Crystal	Symmetry	System	Method	Remark	Result
a-Si-Mg-Y-Ti-O-N (cation ratio Si:Mg:Y:Ti = 44:29:20:7, N/(N+O) = 0.31)	-	-	ML-HSE	a learned potential made the glass	predicted gap with tail states 3.7 eV
Y4Ni6Ag7Sn6	Cmme	-	ML-r²SCAN	-	energy of formation -0.4 eV/atom
Sr3Ta3Ir3N2O22	P42nm, tetragonal	-	ML-HSE	-	predicted band gap 1.3 eV
Cr2C	F-43m	(211) surface	ML-RPBE	-	adsorption energy of OH by RPBE -1.2 eV
Sc2Ti2Sn2N	I4/mmm, tetragonal	neutral missing N atom (VN), N-rich limit	ML-r²SCAN	-	defect formation energy 4.1 eV
a-Sr-Si-Sc-O-N (cation ratio Sr:Si:Sc = 51:39:10, N/(N+O) = 0.27)	-	-	ML-r²SCAN	a learned potential made the glass	formation energy -2.7 eV/atom
cubic Laves phase ScNi2(111) on cubic ScPd3(110), lattice match 4	-	-	ML-r2SCAN+rVV10	this method failed a lab check	work of separation 4.3 J/m²
V6CrRu	I4/mmm	(100) surface	ML-r²SCAN	-	work function 4.7 eV
interface of PbHfO3 with YScO3, (001) orientation, at the in-plane lattice constant of CaTiO3	-	-	an ML model of a dielectric-dependent hybrid+SOC	this method failed a lab check	electron barrier from the first layer into the second 3.1 eV
a-AlTaSiOx (Al:Ta:Si = 57:25:18)	-	-	an ML model of a learned potential	-	density 4.2 g/cm³
K7Ag3S6	P21	(10-2) surface, from the bulk band edges	ML-HSE	-	ionization energy 3.8 eV
trigonal SiO2(10-10)/cubic Li2AgSb(110) stack	-	-	ML-r2SCAN+rVV10 with HSE06 band edges	-	valence offset (film less substrate) -5.3 eV
tetragonal Ga2AsP(112) [zincblende (110)]/half-Heusler YPtSb(100) stack, lattice match 2	-	-	ML-r2SCAN+rVV10 with HSE06 band edges	-	valence offset (film less substrate) -0.9 eV
ordered BaTe0.25Se0.75	Pmmm, orthorhombic	-	ML-r2SCAN and r2SCAN+rVV10	-	electronic permittivity 4.9
hexagonal AuSn(10-10)/cubic InAs(110) interface	-	-	ML-r2SCAN+rVV10 with HSE06 band edges	this method failed a lab check	electron barrier -0.2 eV
GeS2	I41/acd	Ga on Ge's site	ML-HSE	further charges may be stable	transition level above valence band (+1/0) 0.3 eV
ordered In0.875Al0.125As	P-42m, tetragonal	(103) surface plane	ML-r²SCAN	-	ionization energy 5.2 eV
Lu3GaO6	Cmc21, orthorhombic	(110) surface plane	ML-r²SCAN	-	ionization energy 5.7 eV
Sr3OSe2	C2/c, monoclinic	-	ML-r2SCAN+rVV10	-	predicted band gap 2.9 eV
Lu2Au2Sn	P4/mbm, tetragonal	(221) surface plane	ML-r²SCAN	-	work function 3.8 eV
In2GeSe	I-42d, tetragonal	missing Ge atom (VGe), defect formation energy minimized over growth conditions	ML-r2SCAN with HSE06 band edges	further charges may be stable	formation energy with Fermi level in mid gap 1.4 eV
Rb2Co3(P2O7)2	P21, monoclinic	-	ML-r²SCAN	-	hole mass 26 m_e
orthorhombic Na2PtO2(011)/cubic ZnSe(110) stack	-	-	ML-r2SCAN+rVV10 with HSE06 band edges	-	valence offset (film less substrate) 1.8 eV
Pt2Re3Os	R-3, rhombohedral	(01-12) surface plane	ML-r²SCAN	-	surface energy 2.8 J/m2